Surrogate-model predictions

## I4/mcm Mo5Si3(100) on Fm-3m NaH(100)
estimated r2SCAN+rVV10 results
remark: this method failed a lab check: work of separation
work of separation: 1.39 J m-2

## YZn(111) on a NbSi2(0001) substrate
estimated r2SCAN+rVV10 results
work of separation: 3.17 J m-2

## Bi2Ir2O7(100) on a monoclinic BiVO4(010) substrate
estimated r2SCAN+rVV10 results
remark: this method failed a lab check: work of separation
work of separation: 1.04 J m-2

## Pt3Si(11-1) on a BiOI(001) substrate
estimated r2SCAN+rVV10 results
remark: this method failed a lab check: work of separation
work of separation: 0.58 J m-2